* RaCu2TeO6 (space group R-3): ML-r2SCAN meta-GGA band gap E_g neglecting spin-orbit coupling (r2SCAN) 1.27 eV
* BaSr3Te4Se4 (space group P1): ML-r2SCAN meta-GGA band gap E_g neglecting spin-orbit coupling (r2SCAN) 0.63 eV
* KBrF4 (potassium tetrafluorobromate) (space group Immm): ML-r2SCAN meta-GGA band gap E_g neglecting spin-orbit coupling (r2SCAN) 3.71 eV
* S10H12FNO3 (space group P21): ML-r2SCAN meta-GGA band gap E_g neglecting spin-orbit coupling (r2SCAN) 3.13 eV
* Rb2Sc2TiS6 (space group P-31m): ML-r2SCAN meta-GGA band gap E_g neglecting spin-orbit coupling (r2SCAN) 1.22 eV
* Mg31TiIrV15O72 (space group P3): ML-r2SCAN meta-GGA band gap E_g neglecting spin-orbit coupling (r2SCAN) 0.97 eV
* In4SbP3 (space group P-43m): ML-r2SCAN meta-GGA band gap E_g neglecting spin-orbit coupling (r2SCAN) 0.51 eV
* NaBi2RhO6 (space group R3): ML-r2SCAN meta-GGA band gap E_g neglecting spin-orbit coupling (r2SCAN) 0.41 eV